Estimates, from a fitted model

Table. ML-estimated fundamental band gap [electron volts].
Ag1.9Li0.1In2SnS6, 1.74
SrGa2SiS1.5Te4.5, 1.64
In2BeTe4, 1.51
Li2Cd0.01Zn0.99SnSe4, 1.98
InGa2SbP2, 1.39
Ge3.8Sn0.2Bi2Te7, 0.31
Mg2Ta0.25Nb0.75N3, 2.47
Ca2PtZrO6, 2.47
S0.98Te0.02, 2.55
C15ICl6 [P-1], 2.42
NaFe0.23Ti1.77O4, 1.95
K3LaCe2GeS8, 2.58
Ti0.1Ru0.9Br2O, 0.92
CsPSe2, 2.05
AuSiTe6, 0.67
Tb3ReO8, 1.78
Ge3PO4H3, 4.35
La0.97Bi0.03I3 [Cmcm], 3.12
Se0.9Te0.1O2, 3.75
Be0.99Zn0.01O, 10.20
NiI1.96F0.04, 2.16
Cu2ZnGeS3.04Te0.96, 1.77
Rb2Ca3PdCl12, 2.11
TlSbP2S6, 2.30